ML estimates for real and hypothetical materials (not calculations).

[ML-r²SCAN] Cu2Ge3O13WY2 (P6_3/m, no. 176): effective mass of holes = 9.4 m₀
[ML-r²SCAN] Ag2Ga8Pt (C2/m, no. 12): ρ(300 K) = 26.1 uOhm cm
[ML-r²SCAN] TaMo7Ge4O12 (I4/mmm): elastic shear modulus = 86 GPa
[ML-r²SCAN+rVV10] SnPbS3 (P21/c), (100) surface, from the bulk band edges: ionization potential (IP) = 5.67 eV
[ML-r²SCAN] a-HfSiO4 with a crystalline Ir metal gate (remark: a learned potential made the glass; this method failed a lab check): EWF = 5.41 eV
[ML-r²SCAN+D3] amorphous Sb23Ge17As13Se47 (remark: a learned potential made the glass): E_form = -0.09 eV atom⁻¹
[ML-HSE06] Ir2K4La2MgO20P4 (P2_1, no. 4): estimated energy gap = 2.69 eV
[ML-HSE06] C2I4N3P (Cmcm, no. 63): estimated energy gap = 2.95 eV